Rough figures, taken from calculations and perturbed at random.

As for the C_N–Ge_Al complex in aluminium nitride (AlN), the E(d = 3.64 Å) − E(nearest pair) for q = 0 (lowest found) with approximate r2SCAN comes out at 0.82 eV.
The approximate r2SCAN (Ansatz, relaxing) number for the ΔE_seg per defect of a Σ5(310) CSL boundary in Cu decorated with N at interstice no. 1 is -0.39 eV.
Approximate r2SCAN predicts the three-dimensional migration energy for vacancy-assisted diffusion of substitutional Ag on Ta sites in rock-salt tantalum(IV) carbide (remark: The lowest form has the vacancy as far from the guest as the definition allows, so they may repel, and be kept together only by the definition) to be about 4.40 eV.
For the BAs (110)–ScCu₂Ga interface (remark: this method failed its lab check), the electron injection barrier at the approximate r2SCAN with HSE06 band edges level of theory is 1.4 eV.
The predicted E(d = 4.01 Å) − E(nearest pair) for q = -2 (lowest found) for the B_Ge–In_Ge complex in germanium (Ge), using approximate r2SCAN, is about 0.07 eV.
